Values estimated by a neural network for known or invented materials (not calculations):

ML-r2SCAN with HSE06 band edges run on Sr2NbN3 (C2/c, monoclinic), Li(Nb) defect, in the growth limit that most favours this defect (remark: further charges may be stable) finished: ΔHf (EF = E_VBM + Eg/2) = 2.39 eV
ML-GW (G₀W₀@r2SCAN) run on VN2S6 (Fdd2) finished: predicted energy gap = 2.12 eV
ML-DFT-r2SCAN run on Cu2ZrSn2S5 (C2/m) finished: ε∞ = 13.6
an ML model of the study of adsorption in HSE06+D4 (starting from r2SCAN's structures) run on (0 0 1)-oriented MgP4O6Cl10 surface (P-1, triclinic) finished: E_ads of H2O (HSE06+D4) = -0.70 eV
ML-DFT-r2SCAN run on PrNiCa4 (Cmcm, orthorhombic), Va(Ni)[0] defect, in the nickel-rich limit finished: defect formation enthalpy ΔHf = 0.56 eV
ML-r2SCAN+rVV10 with HSE06 band edges run on aluminum selenide (P6_1, hexagonal), Ti(Al) defect (remark: further charges may be stable) finished: acceptor ionization energy (0/-1) = 2.33 eV
ML-DFT-r2SCAN run on InZr2N3 (Pnnm, orthorhombic) finished: bulk modulus K = 136 GPa
ML-DFT-HSE06 run on Sr3LaWN5 (P-1) finished: predicted energy gap = 2.51 eV
ML-DFT-r2SCAN run on (0001)-oriented Ga3Mg3N5 surface (P6_3/mmc, hexagonal) finished: surface energy = 1.13 J/m2
ML-DFT-r2SCAN run on amorphous SiO2/HfO2 with an oxide layer of 75% Li and 25% Mg (remark: a learned potential made the glass; this method failed a lab check; the HfO2 is largely crystalline) finished: ΔVth = -0.750 V
ML-DFT-r2SCAN run on ordered SrPm2Al2Se3.5S3.5 (R3m, rhombohedral) finished: shear modulus μ = 20.1 GPa
ML-r2SCAN, quasi-harmonic to first order run on Zr2TiO6 (Pbcn) finished: r2SCAN-calculated average linear thermal expansivity at T = 300 K = 7.5 ppm/°C
ML-DFT-r2SCAN run on AlSeS glass (atomic ratio Al:Se:S = 18:23:59) (remark: a learned potential made the glass) finished: zero-frequency dielectric constant = 7.04
ML-DFT-r2SCAN run on Sr2PdAu (P21/m), (001) surface finished: surface energy = 0.53 J/m2
ML-DFT-r2SCAN run on PtIr7O16 (Cccm, orthorhombic) finished: formation energy from the elements = -0.87 eV per atom
ML-DFT-r2SCAN run on (0 1 2)-oriented ordered AgCuB2Te3.75Se0.25 surface (P1, triclinic) finished: surface energy = 0.27 J/m2
ML-DFT-HSE06 run on SiS2 (P63mc), interstitial Cu (remark: further charges may be stable) finished: (+1/0) CTL above the VBM = 1.96 eV
ML-r2SCAN+rVV10 run on hexagonal hafnium diboride (11-20)/rhombohedral cadmium chloride (0001) interface, lattice match 2 (remark: this method failed a lab check) finished: work of separation per unit area = 0.49 J/m2
an ML model of a dielectric-dependent hybrid with spin–orbit coupling run on Ba0.5Sr0.5Ti0.5Ge0.5O3/PbHfxTi1−xO3 (x = 0.5) grown on LaGa0.25In0.75O3(001) (remark: this method failed a lab check) finished: VBM of Ba0.5Sr0.5Ti0.5Ge0.5O3 relative to PbHf0.5Ti0.5O3 = -0.71 eV
ML-r2SCAN with hybrid band edges run on amorphous Tm0.9Sn0.1O0.94N0.4 gate dielectric on gallium nitride (remark: a learned potential made the glass; this method failed a lab check; 4f levels left out) finished: electron injection barrier = 0.52 eV
ML-r2SCAN with HSE06 band edges run on Pa2Ti2Sn4O13 (P1, triclinic), F(O) defect, in the growth limit that most favours this defect (remark: further charges may be stable) finished: ΔHf (EF = E_VBM + Eg/2) = 0.21 eV
ML-DFT-r2SCAN run on Sm2MoH (I-4m2, tetragonal) finished: ρ(300 K) = 68 μΩ cm
ML-r2SCAN+rVV10 run on ordered ZnTe0.5S0.5 (I-42d, tetragonal), one tellurium and one zinc atom with their lattice sites swapped, charge: 0 finished: E_f (close antisite pair) = 5.45 eV
ML-r2SCAN and HSE06 run on Ac2CuO4 (Cmce, orthorhombic) finished: static relative permittivity = 21.2
ML-r2SCAN+rVV10 run on (1 0 3)-oriented BaV6Si3Te14S surface (P-42_1m, tetragonal), from the bulk band edges finished: valence band maximum below the vacuum level = 4.94 eV
ML-r2SCAN+rVV10 run on Bi(0001) on SrO(001) (rock salt structure) (remark: this method failed a lab check) finished: interface separation energy = 0.36 J/m2
ML-DFT-HSE06 run on Ba3RaSrMg3O16 (P2/c, monoclinic) finished: predicted energy gap = 4.63 eV
ML-r2SCAN+rVV10 run on hexagonal NbAu2 (11-20)/rhombohedral NaInS2 (10-14) interface (remark: this method failed a lab check) finished: work of separation per unit area = 1.39 J/m2
ML-DFT-r2SCAN run on Sc15RuGe32 (Cm, monoclinic) finished: formation energy from the elements = -0.51 eV per atom
ML-r2SCAN+rVV10 run on Sn–Ca–O glass (28.6 at.% Sn, 7.1 at.% Ca and 64.3 at.% O) (remark: a learned potential made the glass) finished: material density = 5.92 g/cc
ML-DFT-r2SCAN run on Y3Co2Ga9 (P4/nmm) finished: shear modulus μ = 62 GPa
ML-HSEsol run on CaSe(SO4)2 (C2/m, monoclinic) finished: formation energy from the elements = -1.61 eV per atom